* La6Ag2Ir (P-3m1): ML-DFT (r2SCAN) light transmittance τ_v of a 10 nm layer 30.4 %